ML estimates for known or invented materials (not calculations)

ML-r2SCAN+rVV10 predicts that Mg–Ga–S glass (44 at.% Mg, 27 at.% Ga and 29 at.% S) (remark: a learned potential made the glass) has a formation energy of -0.80 eV per atom.
ML-r2SCAN+rVV10 gives In3AsO7 [Cmcm] a predicted E$_{g}$ of 1.45 eV.